Estimates for ideal, clean interfaces

Q: What does estimated r2SCAN+rVV10 give for Mg(0001) covered by Rh2P(110)?
A: The work of separation per unit area is 2.7 J/m^2.

Task: estimate the estimated r2SCAN+rVV10 result for ZrH2(101) covered by Ti3O(0001).
Answer: work of separation per unit area 3.1 J/m^2

Q: What does estimated r2SCAN+rVV10 give for Pm-3m RuAl(100) on P63/mmc Er(0001)?
A: The work of separation per unit area is 4.9 J/m^2.

Task: estimate the estimated r2SCAN+rVV10 result for P42/mnm GeO2(100) on Pnma PbCl2(100).
Answer: work of separation per unit area 0.5 J/m^2

Q: What does estimated r2SCAN+rVV10 give for LaN(100) covered by Si(100)?
A: The work of separation per unit area is 3.3 J/m^2.

Q: What does estimated r2SCAN+rVV10 give for P63/mmc TaS2(0001) on P63/mcm Y5Si3(10-10)?
A: The work of separation per unit area is 2.8 J/m^2.

Q: What does estimated r2SCAN+rVV10 give for Cu(001) on C(001) (diamond structure) (remark: this method failed its lab check)?
A: The interface separation energy is 2.6 J/m^2.

Q: What does estimated r2SCAN+rVV10 give for InGaO3(10-12) covered by CaTi2O4(001) (remark: this method failed a lab check: work of separation)?
A: The work of separation per unit area is 2.1 J/m^2.

Q: What does estimated r2SCAN+rVV10 give for Xe(111) covered by hexagonal MoS2(0001)?
A: The work of separation per unit area is 0.2 J/m^2.

Task: estimate the estimated r2SCAN+rVV10 result for rhombohedral InSe(0001) covered by NdZn(110) (remark: this method failed a lab check: work of separation).
Answer: work of separation per unit area 1.1 J/m^2

Task: estimate the estimated r2SCAN+rVV10 result for Te(10-10) covered by Cu2HgSiTe4(001).
Answer: work of separation per unit area 0.4 J/m^2

Task: estimate the estimated r2SCAN+rVV10 result for HfGe2(010) covered by Sc5Si3(10-10).
Answer: work of separation per unit area 3 J/m^2

Q: What does estimated r2SCAN+rVV10 give for SrCN2(11-20) covered by ScNi2(110) (remark: this method failed a lab check: work of separation)?
A: The work of separation per unit area is 1.3 J/m^2.

Task: estimate the estimated r2SCAN+rVV10 result for the C-ended Ti3AlC(001)–Al(001) interface (remark: this method has passed no lab check, and failed one on pairs that react).
Answer: interface separation energy 2.5 J/m^2

Task: estimate the estimated r2SCAN+rVV10 result for PdCoO2(0001) covered by LaGa2(10-12).
Answer: work of separation per unit area 3.9 J/m^2

Task: estimate the estimated r2SCAN+rVV10 result for the Al-ended Nb2AlC(0001)–Fe(110) interface (remark: this method has passed no lab check, and failed one on pairs that react).
Answer: interface separation energy 3.8 J/m^2